A fitted model's guesses for real and hypothetical materials (not first-principles results).

According to ML-r2SCAN + SOC, Zn4SeS3 (P-43m) has a valence-band spin splitting Δv of 0.0 meV.